The numbers that follow are not calculations or measurements: all are machine-learned estimates of what the specified method would give. Some random noise has been added.

This section concerns an extra Pt atom between lattice sites added to the vacancy-dopant cluster SiV in germanium, whose trapping energy (energy released when the neutral cluster binds one more neutral interstitial) in ML-estimated HSE06 is 4.57 eV.
Applied to a cluster of three Al substituted next to a vacancy in germanium with the C_i defect attached (remark: all defects neutral), ML-estimated HSE06 gives the interstitial-to-cluster binding energy as 6.0 eV.
For the total binding energy (fully separated minus clustered, neutral charge states throughout) for a vacancy decorated with two Al and one C on adjacent substitutional sites in germanium, the ML-estimated HSE06 value is 0.72 eV.
The entry for a vacant site bordered by one N and two Te in substitutional positions in silicon records the ML-estimated HSE06 total binding energy (neutral cluster relative to all its separate neutral parts, positive if bound) as about 8.0 eV.
The ML-estimated HSE06 result for the pair binding energy (energy of the isolated neutral defects minus that of the neutral pair) of the Pd interstitial in the first coordination shell of a single Pt atom replacing Si in silicon is 1.3 eV.
Evaluating the defect-defect binding energy for Sn on a host lattice site adjacent to substitutional Cl on the Si site in Si (remark: all defects neutral) with ML-estimated HSE06 gives 1.12 eV.
ML-estimated HSE06 predicts the capture energy (drop in energy on adding one neutral interstitial to the neutral cluster) for germanium containing the Cr_i defect attached to the vacancy-dopant cluster Se2V to be 2.2 eV.
In this work, the total association energy (energy released when the vacancy and all dopants come together, all species neutral) for the vacancy-dopant cluster Be3PV in silicon at the ML-estimated HSE06 level is 6.3 eV.
For the complex formed when a single S interstitial joins a cluster of one As substituted next to a vacancy in silicon, we find the ML-estimated HSE06 trapping energy (energy released when the neutral cluster binds one more neutral interstitial) to be 5.1 eV.
The ML-estimated HSE06 data give the neutral complex binding energy for the As_Ge substitutional defect next to interstitial Pd in SiGe, ordered as zinc blende (the real alloy is random) as 0.5 eV.
Using ML-estimated HSE06, we find that the total neutral-cluster binding energy for the vacancy-dopant cluster SiTe2V in Ge is 5.01 eV.
The binding energy (cost of moving the two defects far apart, all species neutral) that ML-estimated HSE06 assigns to the O_Ge substitutional defect and a single Cr atom replacing Ge on neighbouring sites in germanium is 2.2 eV.
